# Estimates from a network trained on simulations for real and hypothetical materials

Task: estimate the ML-r2SCAN meta-GGA result for V5MnSi2 [P-4m2].
Answer: resistivity times mean free path along worst axis 23.0 ×10⁻¹⁶ Ω m²

Q: What does ML-r2SCAN+U shifted to the HSE06 gap give for K2MnF4 (potassium tetrafluoromanganate(II)) [I4/mmm]?
A: The birefringence at 589 nm is 0.0026.

Q: What does ML-r2SCAN meta-GGA give for Ba2AuPt3As4 [P-4m2]?
A: The reflectance (633 nm) is 48.4 %.

Q: What does ML-r2SCAN+U give for Cr2AuAs3P6O24 [P1]?
A: The elastic constant (C12) is 38 GPa.

Task: estimate the ML-r2SCAN meta-GGA result for MnCo3B5 [Cmcm].
Answer: volume 7.82 Å³ per atom

Task: estimate the ML-r2SCAN meta-GGA result for VNi2Al5 [I4/mcm].
Answer: colour CIELAB (L*) 78.6

Task: estimate the ML-r2SCAN+U result for MgMnO(PO4) [P-1] (at 300 K).
Answer: isochoric heat capacity 2.60 MJ/(m³ K)

Task: estimate the ML-r2SCAN meta-GGA result for Ir3Gd2Ge5 [Ibam].
Answer: cohesive energy 5.69 eV/atom